{"formula": "cubic ZnSe(110)/orthorhombic SrBi2Ta2O9(100) stack", "xc": "ML-r2SCAN+rVV10", "remark": "this method failed a lab check", "work of separation [J m⁻²]": 0.86}
{"formula": "LaCrS3", "sg": "Pnma", "xc": "ML-HSE06", "formation energy [eV atom⁻¹]": -1.75}
{"formula": "BaLaScZrO6", "sg": "Pc", "xc": "ML-r2SCAN", "ε(0)": 34.4}
{"formula": "Pm-3m CsBr(110) on Fd-3m Ge(110), fit 2", "xc": "ML-r2SCAN+rVV10 with HSE06 band edges", "ΔEv (film relative to the substrate) [eV]": -3.08}